Estimates, from a fitted model

Columns: ML-estimated static dielectric constant; ML-estimated melting point [K]; ML-estimated thermal conductivity k [W/(m K)]; ML-estimated E_g [eV]; ML-estimated volume per atom [Å³]
Pr2Cu3Sc3Mo12S22: 16 1621 1.8 0.73 18.1
LiBP₄O₁₂ (C2/c, #15): 5.1 1000 2.9 8.29 11.8
ZnNaNbO₄: 13 1357 1.8 3.83 12.4
Na₂FeO₅: 7.7 732 2.7 1.64 13.5
PrCrMoO₆ (P-31c, #163): 20 1851 2.6 1.86 12.8
NdLaNbO₆: 26 2218 1.7 3.99 14.2
K₃DyGe₂O₇: 9 1544 1.9 4.87 16.5
La₁.₅Y₀.₅O₃: 18 2452 3.8 5.22 17.2
RbTa₀.₁Nb₀.₉O₃: 64 1403 1.8 3.41 15.2
HoMnS3: 18 1530 1.5 1.25 19.8
TbTeTaO₆ (Pnma, #62): 24 1743 1.5 3.67 13.7
ClO₂Rb: 5.5 523 1.4 3.34 19.9
FeAs1.98Yb0.02: 35 1307 9 0.17 15.3
Ba2B5BrO9: 7.6 1381 2.2 5.88 13.4
P-1 KTm(SO4)2: 7.6 1127 2.1 7.50 13.3
RbBaTb2CO6: 15 1795 1.3 4.75 15.4